Estimates, from a fitted model

Columns: ML-estimated bandgap [eV]; ML-estimated average volume per atom [Å³ per atom]; ML-estimated bulk modulus [GPa]; ML-estimated fusion temperature [kelvin]; ML-estimated linear thermal expansion coefficient [10⁻⁶/K]
Ag₃TaTe₃.₉₇S₀.₀₃ (P-43m, #215), 1.65 31 20 1000 14.0
Cu1.96Zn0.99Ge0.266Te0.014Si0.74Se4, 1.84 21 72 1200 10.0
zinc manganese telluride Zn₀.₈Mn₀.₂Te, 2.26 29 45 1300 8.1
Rb₀.₁Cs₁.₉P₂SnSe₆ (P2₁/c, #14), 2.06 32 15 820 26.2
RbNb₃Se₂O₁₂ (P-3m1, #164), 3.45 15.1 54 1200 13.3
Ag3CsEr2S5, 2.38 23 54 1400 14.9
MgCuP₂O₇, 3.38 10.8 80 1400 8.4
CuP1.3As0.7O6 (C2/c), 3.08 11.8 56 1100 9.3
indium gallium antimonide In₀.₉Ga₀.₁Sb, 0.24 34 48 800 5.8
BaSrGaF7, 8.26 14.3 56 1200 18.7
aluminum gallium arsenide Al₀.₈₁Ga₀.₁₉As, 2.22 23 74 1700 4.8
La₅Cu₆.₃₃S₆.₇₉Se₀.₂₁O₄ (Imma, #74), 2.12 17.4 90 1500 14.2
Sb₂S₀.₀₅Se₂.₉₅, 1.15 27 30 850 19.6
lanthanum hafnium titanium oxide La₂Hf₁.₉₅Ti₀.₀₅O₇, 4.72 14.1 170 2600 8.9
lithium cobalt tin sulfide LiCoSnS₄, 1.31 19.6 56 1100 14.2
CaMn₀.₉₇Co₀.₀₃Ge₂O₆ (C2/c, #15), 3.39 12.4 100 1500 9.8
lutetium holmium vanadium oxide Lu₀.₅₃Ho₀.₄₇VO₄, 3.67 13.1 140 2000 4.6
Te₂Pt₃S₈, 1.03 21 43 1000 13.0
Ba1.9Sr0.1CaWO6, 3.60 14.8 120 2500 10.2
thulium oxide TmO₃, 4.22 11.6 120 1500 13.8
CuC₂(TeN)₂, 1.34 22 16 570 18.2
Sb₂MgSe₄, 1.03 27 31 910 14.8
Na₀.₀₆K₀.₉₄CaAs₃O₉, 4.80 14.9 50 1200 10.9
AlO₈Se₀.₀₆Te₁.₉₄V, 2.88 13.1 49 1100 11.1